1. (11-23) AuErTe2 surface [R-3m], from the bulk band edges: ML-hybrid DFT (HSE06) (remark: 4f levels left out) conduction band minimum below the vacuum level 3.91 eV
2. KSb3O4Br2 [Amm2]: ML-DFT (r2SCAN) E_coh 3.63 eV atom⁻¹